Note: every value here is a machine-learned estimate of the named method's result; none was calculated or measured. Some random noise has been added.

Going by estimated HSE06, the interstitial trapping energy (energy before capture minus energy after, neutral charge states throughout) for the complex formed when the Na_i defect joins the B4V cluster in diamond-cubic Ge (Fd-3m) should be 2.97 eV.
The binding energy of the complex (neutral defects, energy released on pairing) that estimated HSE06 assigns to the boron–platinum complex (B$_{Si}$–Pt$_{i}$) in zincblende GeSi (compositionally ordered alloy) is 1.0 eV.
Estimated HSE06 | the defect in diamond-cubic germanium made by adding the ruthenium interstitial to a vacant site bordered by four Te in substitutional positions | interstitial binding energy (relative to the existing neutral cluster and a distant neutral interstitial, positive if bound) | about 1.50 eV
This section concerns Mn on Si's site next to W on Si's site in diamond cubic Si (Fd-3m), whose association energy (isolated defects minus complex) for neutral defects in estimated HSE06 is about 1.71 eV.
Next is B on Ge's site next to interstitial Fe in diamond-cubic Ge (Fd-3m), where estimated HSE06 puts the binding energy (positive if they attract) (between neutral defects) at 1.3 eV.
Note that the estimated HSE06 E<sub>bind</sub> (positive if bound) for neutral defects for the Ti–W complex (Ti<sub>Ge</sub>–W<sub>i</sub>) in Ge (germanium) is 1.60 eV.
What does estimated HSE06 give for the association energy (energy cost of separating the pair) for neutral pair from neutral constituents of the Cr(Ge)-Alᵢ complex in zinc-blende Si₀.₅Ge₀.₅ (ordered alloy structure)? 2.9 eV.
We report the estimated HSE06 pair binding energy for neutral defects (positive if bound) for the complex formed by a La atom occupying a Ge lattice site and a Nb atom occupying a Si lattice site in zinc-blende SiGe (F4̄3m, an ordered alloy) as 3.7 eV.
The value we adopt for the estimated HSE06 pair binding energy (positive if bound) for neutral pair from neutral constituents of the (Sr_Si + Mo_i) complex in Si (elemental silicon) is about 2.8 eV.
For the dopant-decorated vacancy InS2V in diamond-cubic Ge (Fd-3m), the estimated HSE06 total binding energy (fully separated minus clustered, neutral charge states throughout) is 5.70 eV.
In estimated HSE06, the E_bind for neutral defects (positive means attraction) associated with Cu_i-P_Si in diamond cubic elemental silicon (Fd-3m) is 0.39 eV.
Estimated interstitial trapping energy for the complex formed when a single copper interstitial joins the vacancy-centred Al2V cluster in diamond-cubic germanium (remark: all defects neutral) (estimated HSE06): 2.8 eV.
